Properties predicted by machine learning for known or invented materials (not first-principles results)

We ran ML-HSE06 on C11H17NO4 [Cc] and found that its predicted direct band gap is 5.58 eV.

We ran ML-r²SCAN+rVV10 shifted to the HSE06 gap on Bi3InSe6 [R3m] and found that its refractive index for 589 nm light polarised parallel to the c-axis is 4.85.

When orthorhombic ThNi₂In₂ [Immm, orthorhombic] is calculated with ML-r2SCAN (remark: probably metallic, and in good metals electrons carry most of the heat), the κ_ph,min is 0.605 W m⁻¹ K⁻¹.

When HfV2Rh2CuAl3 [P1] is calculated with ML-r2SCAN, the stiffness coefficient c44 is 91.3 GPa.